Estimated by a model fitted to DFT

{"formula": "film of Cs(100) on Ba2Nb5O9(001)", "xc": "surrogate r2SCAN+rVV10", "work of separation [J/m2]": 0.71}
{"formula": "film of Cr3Si(110) on TiAl(101)", "xc": "surrogate r2SCAN+rVV10", "work of separation [J/m2]": 4.48}
{"formula": "Ce(001)/WB(112) interface", "xc": "surrogate r2SCAN+rVV10", "remark": "this method has passed no lab check, and failed one on pairs that react", "work of separation [J/m2]": 3.6}
{"formula": "film of Ir2P(100) on Tc(0001)", "xc": "surrogate r2SCAN+rVV10", "work of separation [J/m2]": 5.69}
{"formula": "Pbcn V2C(110) on P4/mmm TaRu(101)", "xc": "surrogate r2SCAN+rVV10", "work of separation [J/m2]": 4.54}
{"formula": "film of TmTl(111) on VRh3(110)", "xc": "surrogate r2SCAN+rVV10", "work of separation [J/m2]": 4.01}
{"formula": "film of TaP(101) on Hf(10-11)", "xc": "surrogate r2SCAN+rVV10", "work of separation [J/m2]": 5.21}
{"formula": "Tl(0001)/WO2(111) interface", "xc": "surrogate r2SCAN+rVV10", "remark": "this method has passed no lab check, and failed one on pairs that react", "work of separation [J/m2]": 0.75}
{"formula": "film of VIr3(100) on NiSb2(010)", "xc": "surrogate r2SCAN+rVV10", "work of separation [J/m2]": 3.44}
{"formula": "film of PdAs2(100) on Sr3P4(100)", "xc": "surrogate r2SCAN+rVV10", "remark": "this method failed a lab check: work of separation", "work of separation [J/m2]": 1.33}
{"formula": "Fm-3m LaMg3(111) on Fm-3m PtIn2(111)", "xc": "surrogate r2SCAN+rVV10", "work of separation [J/m2]": 1.98}
{"formula": "film of HgPo(110) on RbI(110)", "xc": "surrogate r2SCAN+rVV10", "remark": "this method failed a lab check: work of separation", "work of separation [J/m2]": 0.28}